Machine-learning estimates for materials that may not exist (not calculations):

We ran ML-DFT (r2SCAN) on amorphous As₀.₂P₀.₄₃Te₀.₂₂Se₀.₁₅ (remark: a learned potential made the glass) and found that its static relative permittivity is 17.9.
When amorphous Zr₀.₆La₀.₂₁Al₀.₁₉O₁.₈ is calculated with ML-DFT (r2SCAN) (remark: a learned potential made the glass), the static relative permittivity is 21.5.
We ran ML-DFT (r2SCAN) on amorphous Ga₀.₅₅B₀.₄₅O₁.₅ (remark: a learned potential made the glass) and found that its static relative permittivity is 7.7.
We ran ML-DFT (r2SCAN) on amorphous In₀.₄₆Ga₀.₃₄Zn₀.₁Si₀.₁O₁.₅ (remark: a learned potential made the glass) and found that its static relative permittivity is 13.0.
When amorphous Si40Ta39Hf21 oxide is calculated with ML-DFT (r2SCAN) (remark: a learned potential made the glass), the static relative permittivity is 10.0.
We ran ML-DFT (r2SCAN) on amorphous In₀.₀₆As₀.₂₆B₀.₂₆S₀.₄₂ (remark: a learned potential made the glass) and found that its static relative permittivity is 9.9.
We ran ML-DFT (r2SCAN) on amorphous Hf50Ti29Sc21 oxide (remark: a learned potential made the glass) and found that its static relative permittivity is 21.9.
When amorphous Mg₀.₈₂Nb₀.₁₈O₁.₂₇ is calculated with ML-DFT (r2SCAN) (remark: a learned potential made the glass), the static relative permittivity is 13.6.
We ran ML-DFT (r2SCAN) on amorphous In₀.₈₆Sn₀.₀₉Si₀.₀₅O₁.₅₇ (remark: a learned potential made the glass) and found that its static relative permittivity is 15.5.
We ran ML-DFT (r2SCAN) on amorphous ZrLaOxNy (Zr:La = 54:46, O:N = 75:25) (remark: a learned potential made the glass) and found that its static relative permittivity is 26.5.
When amorphous Si₀.₆₆Y₀.₁₉Ca₀.₁₅O₁.₇₅₅ is calculated with ML-DFT (r2SCAN) (remark: a learned potential made the glass), the static relative permittivity is 7.6.
We ran ML-DFT (r2SCAN) on amorphous Si48Mo31Y15Ba6 oxynitride with 50% N (remark: a learned potential made the glass) and found that its static relative permittivity is 14.1.
When amorphous Ti₀.₅₈Ge₀.₂₈Hf₀.₁₄O₂ is calculated with ML-DFT (r2SCAN) (remark: a learned potential made the glass), the static relative permittivity is 18.2.
We ran ML-DFT (r2SCAN) on amorphous As21Sn12S67 (remark: a learned potential made the glass) and found that its static relative permittivity is 9.6.
When amorphous As15Se77Te8 is calculated with ML-DFT (r2SCAN) (remark: a learned potential made the glass), the static relative permittivity is 11.3.
We ran ML-DFT (r2SCAN) on amorphous Al₀.₂₆Se₀.₇₄ (remark: a learned potential made the glass) and found that its static relative permittivity is 8.9.
We ran ML-DFT (r2SCAN) on amorphous La₀.₅Al₀.₂₈Zr₀.₂₂O₁.₆₁ (remark: a learned potential made the glass) and found that its static relative permittivity is 20.8.
When amorphous Mo₀.₅₃C₀.₁₂N₀.₁₄H₀.₂₁ (density 2.032 g/cm³) is calculated with ML-DFT (r2SCAN) (remark: a learned potential made the glass), the static relative permittivity is 15.4.
We ran ML-DFT (r2SCAN) on amorphous Zr₀.₉₁Lu₀.₀₉O₁.₉₅₅ (remark: a learned potential made the glass) and found that its static relative permittivity is 23.3.
We ran ML-DFT (r2SCAN) on amorphous Ge61Se39 oxide (remark: a learned potential made the glass) and found that its static relative permittivity is 6.92.
We ran ML-DFT (r2SCAN) on amorphous WLaSiOxNy (W:La:Si = 47:47:6, O:N = 74:26) (remark: a learned potential made the glass) and found that its static relative permittivity is 18.5.
We ran ML-DFT (r2SCAN) on amorphous Bi₀.₅₁Ti₀.₂₇Sr₀.₂₂O₁.₅₂₅ (remark: a learned potential made the glass) and found that its static relative permittivity is 21.1.
We ran ML-DFT (r2SCAN) on amorphous Zr₀.₃Se₀.₃₂S₀.₃₈ (remark: a learned potential made the glass) and found that its static relative permittivity is 19.2.
When amorphous Ga₀.₇₂S₀.₂₈ is calculated with ML-DFT (r2SCAN) (remark: a learned potential made the glass), the static relative permittivity is 18.4.
When amorphous SiBOxNy (Si:B = 96:4, O:N = 65:35) is calculated with ML-DFT (r2SCAN) (remark: a learned potential made the glass), the static relative permittivity is 5.23.
We ran ML-DFT (r2SCAN) on amorphous Li37Si32Al17B14 oxide (remark: a learned potential made the glass) and found that its static relative permittivity is 5.97.
We ran ML-DFT (r2SCAN) on amorphous Ge49Se31Te20 (remark: a learned potential made the glass) and found that its static relative permittivity is 25.3.
We ran ML-DFT (r2SCAN) on amorphous Ba₀.₉₂Pb₀.₀₈O (remark: a learned potential made the glass) and found that its static relative permittivity is 17.9.
When amorphous Sn74Al17Zn5Ga4 oxide is calculated with ML-DFT (r2SCAN) (remark: a learned potential made the glass), the static relative permittivity is 13.7.
When amorphous In₀.₄₆Hf₀.₄₁Sn₀.₀₈Al₀.₀₅O₁.₇₄₅ is calculated with ML-DFT (r2SCAN) (remark: a learned potential made the glass), the static relative permittivity is 16.9.
When amorphous Zn80Ba20 oxide is calculated with ML-DFT (r2SCAN) (remark: a learned potential made the glass), the static relative permittivity is 13.0.
We ran ML-DFT (r2SCAN) on amorphous Si₀.₄₅Mg₀.₂₇Y₀.₂₄B₀.₀₄O₁.₅₉ (remark: a learned potential made the glass) and found that its static relative permittivity is 9.0.